Estimated by a model fitted to DFT

{"formula": "4H-SiC", "sg": "P63mc", "case": "complex of a vacancy left by a missing Si atom and a single Ni atom replacing Si at nearest-neighbour separation", "xc": "ML-HSE06", "E_B (neutral) [eV]": 0.77}
{"formula": "cubic GaAs", "case": "N at an interstitial site paired with substitutional S on the As site at nearest-neighbour distance", "xc": "estimated HSE06", "remark": "shallow levels aren't counted", "transition level above valence band (+1/0) [eV]": 0.06}
{"formula": "α-quartz SiO2", "case": "Be_Si substitutional defect with P on the Si sublattice as its nearest neighbour", "xc": "estimated HSE06", "energy released by the reaction Be_Si(-1) + P_Si(+1) → Be_Si–P_Si(0) [eV]": 1.54}
{"formula": "monoclinic HfO2", "case": "Be on Hf's site next to a vacancy of Hf", "xc": "estimated HSE06", "binding energy of the complex formed via Be_Hf(-2) + v_Hf(-3) → Be_Hf–v_Hf(-5) [eV]": 0.03}
{"formula": "ZB InP", "case": "substitutional selenium on the phosphorus sublattice beside gallium in place of one phosphorus atom", "xc": "estimated HSE06", "remark": "shallow levels aren't counted", "+1/0 thermodynamic level (from VBM) [eV]": 0.6}
{"formula": "SiGe, ordered as zinc blende (the real alloy is random)", "case": "interstitial Be next to interstitial Li", "xc": "ML-estimated HSE06", "binding energy evaluated at mid-gap [eV]": 0.36}
{"formula": "bixbyite In2O3", "sg": "Ia-3", "case": "nearest-neighbor pair of interstitial Fe and Si substituting for In", "xc": "ML-estimated HSE06", "remark": "shallow levels aren't counted", "+3/+2 level relative to the VBM [eV]": 1.77}
{"formula": "B1 MgO", "case": "first-neighbour pair formed by a vacant O site and the Ba-on-Mg substitution", "xc": "ML-predicted HSE06", "pair binding energy at total charge +2 [eV]": 1.51}
{"formula": "beta-Si3N4", "case": "S replacing a N atom next to a Zr atom occupying a Si site", "xc": "ML-estimated HSE06", "remark": "shallow levels aren't counted", "transition level above valence band (-2/-3) [eV]": 5.46}
{"formula": "ZrO2", "sg": "P21/c", "case": "C_O with a neighbouring V_O [-2], monoclinic", "xc": "ML-r2SCAN", "activation energy for migration [eV]": 2.93}
{"formula": "silicon", "case": "Ag on Si's site next to Pd on Si's site", "xc": "estimated HSE06", "complex binding energy for total charge 0 [eV]": 1.58}
{"formula": "crystalline InGaZnO4, with Ga and Zn ordered in rows", "case": "nearest-neighbour pair of interstitial Be and Ge on the Ga sublattice", "xc": "surrogate HSE06", "E_B (neutral) [eV]": -0.61}
{"formula": "YF3", "case": "interstitial Cr, q = +2, orthorhombic", "xc": "ML-estimated r2SCAN", "migration barrier [eV]": 1.49}
{"formula": "GaP", "sg": "F-43m", "case": "N(P) diffusing via V(P) carrying total charge +3, zinc-blende", "xc": "ML-r2SCAN", "kinetic barrier to long-range diffusion [eV]": 2.28}
{"formula": "A-type La2O3", "case": "Nb on the La site complexed with the vanadium interstitial", "xc": "ML-HSE06", "binding energy E_b ((Nb_La–vanadium_i)^{4+} formed from Nb_La^{2+} + vanadium_i^{2+}, positive = bound) [eV]": 0.18}
{"formula": "Hf0.5Zr0.5O2 in hafnia's polar orthorhombic form, with Hf and Zr in alternate (001) planes", "case": "nearest-neighbor pair of Na replacing a Zr atom and a C atom occupying an O site", "xc": "surrogate HSE06", "binding energy with the Fermi level at mid-gap [eV]": 3.33}
{"formula": "beta-Ga2O3", "sg": "C2/m", "case": "extra Na atom between lattice sites and substitutional Sr on the Ga site on neighbouring sites", "xc": "estimated HSE06", "binding energy for all-neutral constituents [eV]": 3.9}
{"formula": "zinc-blende GaSb", "case": "Al on Ga's site next to Si on Ga's site", "xc": "ML-predicted HSE06", "binding energy (positive if they attract) (Fermi level at mid-gap) [eV]": 0}
{"formula": "hafnon, HfSiO4", "case": "La on Hf's site next to Mg on Hf's site", "xc": "estimated HSE06", "binding energy for E_F pinned at the valence band's top [eV]": 0.32}
{"formula": "alpha-GaN", "case": "Ba_Ga-I_N complex", "xc": "estimated HSE06", "binding energy (positive if they attract) (Ba_Ga(0) + I_N(+2) → Ba_Ga–I_N(+2)) [eV]": 0.86}
{"formula": "ZnS", "sg": "F-43m", "case": "+1 state of interstitial Li, zinc-blende", "xc": "surrogate r2SCAN", "energy barrier for diffusion (excluding formation) [eV]": 0.57}
{"formula": "zinc-blende CdTe", "case": "complex of As on the Te site and an extra, interstitial Li atom", "xc": "estimated HSE06", "binding energy (positive if they attract) (between neutral defects) [eV]": 1.85}
{"formula": "wurtzite AlN", "sg": "P63mc", "case": "Li on Al's site next to interstitial Li", "xc": "ML-HSE06", "remark": "shallow levels aren't counted", "distance of the 0/-1 level below the conduction band [eV]": 4.42}
{"formula": "α-Al2O3", "case": "La atom occupying an Al site paired with Li replacing an Al atom", "xc": "ML-HSE06", "energy released by the reaction La_Al(0) + Li_Al(0) → La_Al–Li_Al(0) [eV]": 1.46}
{"formula": "bixbyite Sc2O3", "case": "mobile interstitial Zr [+2]", "xc": "surrogate r2SCAN", "migration barrier [eV]": 2.19}
{"formula": "Y2O3", "sg": "Ia-3", "case": "W hopping via vacancies, bixbyite, on Y's site, paired with a vacancy of Y, charge 0", "xc": "ML-predicted r2SCAN", "diffusion barrier [eV]": 3.4}
{"formula": "NiSi2", "sg": "Fm-3m", "case": "Ga migration by the vacancy mechanism, fluorite-type, on Si's site, paired with a vacancy of Si", "xc": "ML-predicted r2SCAN", "migration barrier [eV]": 1.72}
{"formula": "rhombohedral LaAlO3", "case": "interstitial Pt atom in the +1 charge state", "xc": "ML-predicted HSE06", "hopping barrier for long-range diffusion [eV]": 1.92}
{"formula": "α-SnO", "sg": "P4/nmm", "case": "nearest-neighbor pair of P at an O site and F replacing an O atom", "xc": "surrogate HSE06", "complex binding energy for total charge 0 [eV]": 0.36}
{"formula": "Rh", "sg": "Fm-3m", "case": "O_Rh with a neighbouring V_Rh, fcc", "xc": "ML-predicted r2SCAN", "kinetic barrier to long-range diffusion [eV]": 1.28}
{"formula": "cubic BN", "case": "complex of F on the N site and an O atom occupying a N site", "xc": "ML-HSE06", "complex binding energy with E_F at mid-gap [eV]": -0.94}
{"formula": "quartz-type GeO2", "case": "nearest-neighbour pair of one Y atom in place of a host Ge atom and an extra Cr atom between lattice sites", "xc": "ML-HSE06", "energy released by the reaction Y_Ge(-1) + Cr_i(+1) → Y_Ge–Cr_i(0) [eV]": 1.38}